Sc substituting for Ho (ScHo) in holmium tantalate in C2/m was studied in ML-HSE06 hybrid DFT (remark: further charges may be stable; 4f levels left out), where its transition level above valence band (+1/0) equals 0.67 eV.

Mn substituting for Al (MnAl) in AlBiO3 in R3c was studied in ML-r2SCAN with HSE06 band edges (remark: further charges may be stable), where its transition level above valence band (+1/0) equals 2.11 eV.

La on Fe's site in Na6Li4FeS6 in Pbca was studied in ML-r2SCAN+rVV10 with HSE06 band edges (remark: further charges may be stable), where its transition level above valence band (+1/0) equals 1.97 eV.

Within ML-HSE06 hybrid DFT, Ba on Sr's site in Sr3SiO in Pnma (remark: further charges may be stable) is found to have a transition level above valence band (+1/0) of 0.01 eV.